(SF6)7(SeF6) in Im-3m, cubic was studied in ML-r²SCAN, where its formation energy equals -1.86 eV per atom.

A neutral N vacancy in WMo2N in R-3m (N-rich) was studied in ML-r²SCAN, where its formation energy equals 1.60 eV.